RbAsBrF3 (space group P-1); ML-r²SCAN; electron effective mass: 2.5 electron masses
Ag2CuF6 (space group P2/m); ML-r²SCAN; electron effective mass: 3 electron masses
K2SrH2F2 (space group I4/mmm); ML-r²SCAN; electron effective mass: 0.8 electron masses
HgGe2S4 (space group I4/m); ML-r²SCAN+rVV10; electron effective mass: 0.5 electron masses
Sm2NTeF (space group I-4m2); ML-r²SCAN+rVV10; electron effective mass: 0.8 electron masses
K2PbZrS4 (space group P2/m); ML-r²SCAN+rVV10; electron effective mass: 0.7 electron masses
AgAlSnS4 (space group P4322); ML-r²SCAN; electron effective mass: 0.3 electron masses
RbKGa2H8 (space group R-3); ML-r²SCAN; electron effective mass: 0.6 electron masses
potassium tetrahydridozincate (space group Pnma); ML-r²SCAN; electron effective mass: 0.8 electron masses
Li3Sc(BO3)2 (space group P21/c); ML-r²SCAN; electron effective mass: 4 electron masses
Hf2N2S (space group P63/mmc); ML-r²SCAN; electron effective mass: 0.4 electron masses
Ra4SbPO (space group I4mm); ML-r²SCAN+rVV10; electron effective mass: 0.27 electron masses
Li4CoSi2O7 (space group Cc); ML-r²SCAN+U; electron effective mass: 21 electron masses
K8V7NCl16F16 (space group Cmmm); ML-r²SCAN+U; electron effective mass: 26 electron masses
MgTlF3 (space group R3m); ML-r²SCAN; electron effective mass: 0.5 electron masses
Rb6V2O7(O2) (space group P21); ML-r²SCAN; electron effective mass: 18 electron masses
Cs3ClF6 (space group Immm); ML-r²SCAN; electron effective mass: 8 electron masses
CrGeFeO6 (space group P42nm); ML-r²SCAN+U; electron effective mass: 4 electron masses
KPaTe2Cl (space group P21/m); ML-r²SCAN+rVV10; electron effective mass: 19 electron masses
GeSF2 (space group Pnna); ML-r²SCAN+rVV10; electron effective mass: 0.6 electron masses
KNa3GeNb2TeO12 (space group C2/m); ML-r²SCAN; electron effective mass: 1.0 electron masses
TaIrSn (space group F-43m); ML-r²SCAN; electron effective mass: 0.3 electron masses
Bi2ZnGeO6 (space group P4mm); ML-r²SCAN+U; electron effective mass: 0.3 electron masses
BaLi2SnTeSe3 (space group P1); ML-r²SCAN+rVV10; electron effective mass: 0.6 electron masses